# Predictions of a model fitted to DFT for known or invented materials (not simulated directly)

Q: What does ML-r2SCAN give for an amorphous SiO2/HfO2 gate stack with 75% Sm–25% Sr oxide dipole layer (remark: a learned potential made the glass; this method failed a lab check; the HfO2 is largely crystalline)?
A: The shift in threshold voltage is -0.714 V.

Task: estimate the ML-r2SCAN+rVV10 result for amorphous 76.5HfO2–17.3Nb2O5–6.2Ta2O5 (mol%) (remark: a learned potential made the glass).
Answer: modulus of elasticity 121 GPa

Task: estimate the ML-r2SCAN+rVV10, averaged at 300 K result for AgHoO2 [#166].
Answer: average effective mass of holes 1.53 m_e

Q: What does ML-r2SCAN+U give for VTiCrO6 [#102] (remark: without LO-TO splitting)?
A: The highest phonon wavenumber at q = 0 (without LO–TO splitting) is 808 cm-1.